Estimates, from a fitted model

# ML-estimated incompressibility [GPa]; ML-estimated shear modulus [GPa]; ML-estimated highest phonon frequency [cm⁻¹]; ML-estimated elastic modulus [GPa]; ML-estimated thermal conductivity [W/(m K)]
Sm3Mg3P5: 66 42.7 340 100 2.31
Sr(PF6)F: 41.5 18.9 860 47 1.45
AlSe: 30.1 18.1 440 45 14.3
NaInCr4Se8: 65 25.5 300 65 1.85
Hf2GeSe4: 57 31.3 250 79 1.26
HfSbPt2: 186 43.8 160 120 10.1
Tb2W4S11: 87 44.0 440 110 4.09
CdHfF6: 37.3 21.2 630 54 2.90
NdAlH6: 61 45.8 1700 110 4.01
Ho2Zr4CN6: 209 151 690 360 13.5
ZrCo4P12: 160 118 480 280 9.6
Ta0.46Mo0.54: 232 92 240 250 113
As0.8P0.2: 35.6 24.0 370 60 4.69
Mn3Pb2O8: 106 47.5 670 120 2.43
Zn0.74Cd0.054Fe0.126Mg0.08Al2O4: 210 99 800 260 7.3
MgZrSb3N7: 102 60 870 150 4.88
HoHAs4O12: 69 35.3 1400 90 3.35
SrCa2CrSbF6: 62 32.0 500 79 1.65
Sn(V3O4)2: 167 74 640 190 3.83
Na(RuSb3)4: 99 46.9 250 120 2.17
CaLi2Cd2Ge2: 49.1 28.8 330 68 5.1
KLa3Cr3Pt6O20: 180 64 710 170 4.26
TmP: 99 66 240 160 9.8
TlSbO2: 26.8 14.9 570 38 2.03